Neural-network predictions (not simulated directly)

formula	symmetry	case	theory	result
sodium calcium uranium chloride NaCaUCl6	P-31c, No. 163	-	ML-r2SCAN+U+rVV10	valence-band hole effective mass 34 mₑ
potassium niobium oxide KNb13O33	C2/m, No. 12	(001)-oriented surface, from the bulk band edges	ML-r2SCAN	ionization energy 6.51 eV
Ac2SiO5	C2/c, No. 15	pair of Ac_Si and Si_Ac antisite defects, charge: 0	ML-r2SCAN	energy required to interchange two atoms on nearby lattice sites 5.12 eV
Nb9O21(AsO4)	I-4, No. 82	(100)-oriented surface, from the bulk band edges	ML-HSE06	ionization energy 8.46 eV